A fitted model's guesses for possibly hypothetical materials

Formula	Symmetry	Method	Remark	Result
O-terminated diamond(001) covered by Mo2C	-	ML-r²SCAN with HSE06 band edges	this method failed a lab check	Schottky barrier Φn 3.28 eV
MgRh4Pt3	C2/m	ML-r2SCAN	-	plasma frequency 4.30 eV
Si0.68Mo0.32 glass	-	ML-r2SCAN	a learned potential made the glass	energy of formation from the elements 0.02 eV per atom
Fm-3m SrSe(100) on F-43m HoNiSb(100)	-	ML-r²SCAN+rVV10 with HSE06 band edges	4f levels left out	VBO (SrSe relative to HoNiSb) -2.44 eV
monoclinic CsGaTeSe	C2/c	ML-r²SCAN+rVV10	-	direction-averaged phonon thermal conductivity of the isotopically pure crystal at 300 K from the Boltzmann transport equation with r2SCAN 0.65 W/m-K
AgMg(110) coating on NaCl(001)	-	ML-r²SCAN+rVV10	this method failed a lab check	W_sep 0.28 J m-2
tetragonal CaMgSbF	P4/nmm	ML-r2SCAN	without LO-TO splitting	highest Γ-point phonon frequency 319 1/cm
amorphous Sb74Al14Mg12 oxide	-	ML-r2SCAN	a learned potential made the glass	εs 13.1
orthorhombic ordered Mg0.75Hg0.25Te (100)	Pmn2_1	ML-r2SCAN	-	surface formation energy 0.28 J m-2
tetragonal lanthanum gadolinium aluminum oxide LaGd3Al12O24	P42_12	ML-HSE06	-	static εr 13.7
ZrW2 on Cd2SeTe(001)	-	ML-r2SCAN	-	interfacial energy σ 0.45 J m-2
AgMg(110) coating on ZnTiO3(0001)	-	ML-r²SCAN+rVV10 with HSE06 band edges	-	Schottky barrier Φn 0.90 eV